1. Zn7CrInSn7 (Cmcm): ML-r2SCAN imaginary part of the dielectric constant due to interband transitions at 0.5 eV 154